Machine-learning estimates for known or invented materials:

ML-r²SCAN+rVV10 with HSE06 band edges run on hexagonal zinc (0001)/rock-salt cadmium oxide (100) interface (remark: this method failed a lab check) finished: electron barrier = -0.93 eV
ML-r²SCAN+rVV10 with HSE06 band edges run on cubic zirconium nitride (100)/PbFCl-type lanthanum fluorosulfide (001) interface (remark: this method failed a lab check) finished: electron barrier = -0.31 eV
ML-r²SCAN+rVV10 with HSE06 band edges run on B2 HoMg (110)/cubic iron disulfide (100) interface (remark: this method failed a lab check; 4f levels left out) finished: electron barrier = 0.40 eV
ML-r²SCAN+rVV10 with HSE06 band edges run on bcc tungsten (100)/spinel magnesium scandium sulfide (110) interface (remark: this method failed a lab check) finished: electron barrier = 0.30 eV
ML-r²SCAN+rVV10 with HSE06 band edges run on fcc platinum (111)/tetragonal BaHfN2 (001) interface (remark: this method failed a lab check) finished: electron barrier = 1.54 eV
ML-r²SCAN+rVV10 with HSE06 band edges run on bcc tungsten (100)/monoclinic arsenic triselenide (010) interface (remark: this method failed a lab check) finished: electron barrier = 1.23 eV
ML-r²SCAN+rVV10 with HSE06 band edges run on cubic lanthanum monotelluride (100)/cubic strontium telluride (100) interface (remark: this method failed a lab check) finished: electron barrier = 0.23 eV
ML-r²SCAN+rVV10 with HSE06 band edges run on marcasite-type nickel diantimonide (101)/trigonal praseodymium oxyselenide (0001) interface (remark: this method failed a lab check; 4f levels left out) finished: electron barrier = 1.81 eV
ML-r²SCAN+rVV10 with HSE06 band edges run on tetragonal Nb4N5 (001)/cubic germanium (100) interface (remark: this method failed a lab check) finished: electron barrier = 0.82 eV
ML-r²SCAN+rVV10 with HSE06 band edges run on hexagonal PtSn (10-10)/cubic TiPtSn (100) interface (remark: this method failed a lab check) finished: electron barrier = 0.76 eV
ML-r²SCAN+rVV10 with HSE06 band edges run on Im-3m Mo(100) on R-3m Sr3V2O8(0001) (remark: this method failed a lab check) finished: electron barrier = 0.49 eV
ML-r²SCAN+rVV10 with HSE06 band edges run on fcc aluminum (111)/rhombohedral RbDyS2 (10-14) interface (remark: this method failed a lab check; 4f levels left out) finished: electron barrier = 0.80 eV
ML-r²SCAN+rVV10 with HSE06 band edges run on orthorhombic Pd3B (010)/orthorhombic AlGaN2 (010) [wurtzite (10-10)] interface (remark: this method failed a lab check) finished: electron barrier = 2.36 eV
ML-r²SCAN+rVV10 with HSE06 band edges run on P63/m Nb3S4(10-10) on F-43m TiCoSb(110) (remark: this method failed a lab check) finished: electron barrier = 0.58 eV
ML-r²SCAN+rVV10 with HSE06 band edges run on fcc platinum (111)/rhombohedral RbSmS2 (10-14) interface, coincidence cell 2 (remark: this method failed a lab check; 4f levels left out) finished: electron barrier = 1.22 eV
ML-r²SCAN+rVV10 with HSE06 band edges run on tetragonal zirconium silicon sulfide (001)/tetragonal thallium indium ditelluride (110) interface (remark: this method failed a lab check) finished: electron barrier = 0.82 eV
ML-r²SCAN+rVV10 with HSE06 band edges run on tetragonal titanium trialuminide (112)/rhombohedral antimony telluride (0001) interface (remark: this method failed a lab check) finished: electron barrier = -0.23 eV
ML-r²SCAN+rVV10 with HSE06 band edges run on cubic lutetium monosulfide (100)/orthorhombic CaNb2O4 (100) interface (remark: this method failed a lab check) finished: electron barrier = 1.55 eV
ML-r²SCAN+rVV10 with HSE06 band edges run on CsCl-type NdHg (111)/hexagonal lithium arsenide (0001) interface (remark: this method failed a lab check; 4f levels left out) finished: electron barrier = -0.10 eV
ML-r²SCAN+rVV10 with HSE06 band edges run on cubic NiMnSb (111)/cubic osmium monosilicide (100) interface (remark: this method failed a lab check) finished: electron barrier = 0.69 eV
ML-r²SCAN+rVV10 with HSE06 band edges run on cubic PdCu3 (100)/cubic barium selenide (100) interface (remark: this method failed a lab check) finished: electron barrier = 0.59 eV
ML-r²SCAN+rVV10 with HSE06 band edges run on hexagonal niobium diselenide (0001)/α-Zn2SiO4 (11-20) interface (remark: this method failed a lab check) finished: electron barrier = 2.19 eV
ML-r²SCAN+rVV10 with HSE06 band edges run on fcc aluminum (111)/trigonal BaMg2Sb2 (0001) interface (remark: this method failed a lab check) finished: electron barrier = 0.51 eV
ML-r²SCAN+rVV10 with HSE06 band edges run on cubic LaZn (100)/monoclinic hafnium oxide (11-1) interface, coincidence cell 2 (remark: this method failed a lab check) finished: electron barrier = 1.00 eV